Estimated by a model fitted to DFT

formula  space group  case  functional  result
4H-SiC  -  first-neighbour pair formed by one B atom in place of a host C atom and the Pd_C substitutional defect  ML-HSE06  pair binding energy at total charge +2 1.16 eV
cubic BN  -  In on the B site next to a H atom at an interstitial site  estimated HSE06  charge-neutral pair binding energy 0.26 eV
tetragonal ZrO2  -  diffusing S interstitials, q = +2  ML-predicted r2SCAN  migration enthalpy 1.36 eV
monoclinic HfO2  -  nearest-neighbor pair of a Mn interstitial and a F_i interstitial  ML-estimated HSE06  binding energy (positive if they attract) (F_i(0) + Mn_i(+4) → F_i–Mn_i(+4)) 0.79 eV
zircon, ZrSiO4  -  Mg_Zr substitutional defect directly beside one Na atom in place of a host Zr atom  ML-HSE06  binding energy (positive if they attract) (Mg_Zr(-2) + Na_Zr(-1) → Mg_Zr–Na_Zr(-3)) 0 eV
SiGe, ordered as zinc blende (the real alloy is random)  -  nearest-neighbour pair of Sc on the Ge sublattice and a single Ge vacancy  ML-HSE06  binding energy in the neutral charge state 0.86 eV
HfZrO4  Pc  interstitial Y diffusion, ordered ferroelectric, charge +3  surrogate r2SCAN  diffusion barrier 2.27 eV
hexagonal La2O3  -  B_La-Hf_La complex  estimated HSE06  charge-conserving binding energy for B_La(0) + Hf_La(+1) → B_La–Hf_La(+1) 0.49 eV